Machine-learning estimates, not calculations

Formula, Case, Functional, Remark, Result
polar orthorhombic HfO2, P_Hf with a neighbouring V_Hf in charge state -3, ML-r2SCAN, -, hopping barrier for long-range diffusion 3.34 eV
sapphire (Al2O3), C_Al-Ta_Al complex, ML-predicted HSE06, shallow levels aren't counted, transition level above valence band (-1/-2) 5.85 eV